Estimates for ideal, clean interfaces

[ML-predicted r2SCAN+rVV10] tantalum nitride (10-10) [P-6m2] covered by antimony (0001): work of separation = 0.53 J/m²
[ML-predicted r2SCAN+rVV10] magnesium diboride (10-10) covered by Zr3AlN (021): work of separation = 4.86 J/m²
[ML-predicted r2SCAN+rVV10] Pt2Si3 (0001) covered by PtCoO2 (0001): work of separation = 5.22 J/m²
[ML-predicted r2SCAN+rVV10] Nb5Te4 (100) covered by iridium monosilicide (011): work of separation = 1.33 J/m²
[ML-predicted r2SCAN+rVV10] cubic cadmium selenide (110) covered by Ba2BiSbO6 (11-20): work of separation = 0.62 J/m²
[ML-predicted r2SCAN+rVV10] SrP (10-10) covered by scandium antimonide (100) (remark: this method failed a lab check: work of separation): work of separation = 1.09 J/m²
[ML-predicted r2SCAN+rVV10] Ba2ZnN2 (101) covered by Ta3B2 (100) (remark: this method failed a lab check: work of separation): work of separation = 1.68 J/m²
[ML-predicted r2SCAN+rVV10] zinc telluride (111)B covered by niobium disilicide (0001) (remark: this method failed a lab check: work of separation): work of separation = 1.19 J/m²